Estimated by a model fitted to DFT

Formula  Method  Interfacial work of separation [J/m2]
orthorhombic CoGe2 (110)/hexagonal Mg (10-11) stack  ML-predicted r2SCAN+rVV10  2.22
hexagonal LaCu2 (10-11)/orthorhombic ScGe (001) stack  ML-predicted r2SCAN+rVV10  1.92